Values estimated by a neural network for materials that may not exist (not calculations).

Within ML-r2SCAN+rVV10 with HSE06 band edges, the trigonal Pr2O2S(01-11)/orthorhombic Sr2Ta2O7(010) heterojunction (remark: 4f levels left out) is found to have a valence offset (film less substrate) of 2.19 eV.
Within ML-r2SCAN+rVV10 with HSE06 band edges, the tetragonal PbTiO3(100)/perovskite GdScO3(100) heterojunction (remark: 4f levels left out) is found to have a valence offset (film less substrate) of 0.79 eV.
Within ML-r2SCAN+rVV10 with HSE06 band edges, the trigonal SrMg2Sb2(0001)/rhombohedral Al2O3(01-12) heterojunction, fit 2 is found to have a valence offset (film less substrate) of 4.48 eV.
the CsCl-type TlCl(100)/orthorhombic SrV2O6(101) heterojunction was studied in ML-r2SCAN+rVV10 with HSE06 band edges, where its valence offset (film less substrate) equals 2.36 eV.